Source of all values: a machine-learned model estimating the named method's output, not calculations or measurements. Some random noise has been added.

Turning to As on O's site next to interstitial Li in anatase TiO2 (I41/amd), the ML-estimated HSE06 hybrid DFT binding energy (positive if they attract) (between neutral defects) amounts to about 1.5 eV.
With the ML-estimated HSE06 hybrid DFT functional, the binding energy of the complex (neutral pair from neutral constituents, positive if bound) for the Pd-B pair (Pd_{i}–B_{i}) in cassiterite (O2Sn) works out to 0.5 eV.
In the case of a vacancy of N next to Ba on Si's site in beta-Si3N4 (P63/m), the E_bind (neutral defects, energy cost of separating the pair) from ML-estimated HSE06 hybrid DFT is about 6.6 eV.
In ML-estimated HSE06 hybrid DFT, the binding energy Eb (neutral pair from neutral constituents, isolated defects minus complex) associated with Mn at an interstitial site neighboring a P substitutional on S in molybdenite (MoS2) (P6_3/mmc, hexagonal) is 1.9 eV.
Here the association energy (> 0 is attractive) for neutral pair from neutral constituents for a complex of a Mn interstitial defect and a W interstitial defect in aluminum nitride is given by ML-estimated HSE06 hybrid DFT as about 1.4 eV.
For the association energy for neutral pair from neutral constituents (energy cost of separating the pair) of vanadium at an interstitial site paired with Nb at an interstitial site in O1 Zn1, ML-estimated HSE06 hybrid DFT yields 1.3 eV.
Estimated binding energy (neutral pair from neutral constituents, energy cost of separating the pair) for Zn on Al's site next to interstitial Sc in zinc-blende AlAs (F-43m) (ML-estimated HSE06 hybrid DFT): 2.9 eV.
Estimated pair dissociation energy (energy needed to split the neutral pair into isolated neutral defects) for the 1NN complex of one ruthenium atom in place of a host W atom with nitrogen on the Se sublattice in ML WSe2 (ML-estimated HSE06 hybrid DFT): 1.01 eV.
The pairing energy (energy released on pairing) for neutral pair from neutral constituents obtained with ML-estimated HSE06 hybrid DFT for Ge on In's site next to interstitial Ta in CuAu-I ordered InGaAs2 (P-4m2, an ordered alloy) is -0.08 eV.
In this work, the E_b (positive = bound) for neutral defects for Hf on Zn's site next to interstitial Cl in zinc-blende ZnSe (F-43m) at the ML-estimated HSE06 hybrid DFT level is 3.36 eV.
The ML-estimated HSE06 hybrid DFT result for the binding energy (positive if they attract) (between neutral defects) of a copper dopant on an aluminum site adjacent to a titanium interstitial defect in rhombohedral LAO (R-3c) is 8.62 eV.
[ML-estimated HSE06 hybrid DFT] The binding energy Eb for neutral defects (positive means attraction) for the C interstitial neighboring the Ru interstitial (C_{i}–Ru_{i}) in cuprite (cuprous oxide) is about 2.8 eV.
System: Si incorporated on the As sublattice adjacent to Cl incorporated on the As sublattice in zinc-blende aluminium arsenide; functional: ML-estimated HSE06 hybrid DFT; E_bind (isolated defects minus complex) for neutral pair from neutral constituents: about 1.9 eV.
For the (v(Y) + Cl(O)) complex in C-type Y2O3, the binding energy (neutral defects, > 0 is attractive) expected from ML-estimated HSE06 hybrid DFT is 5.6 eV.
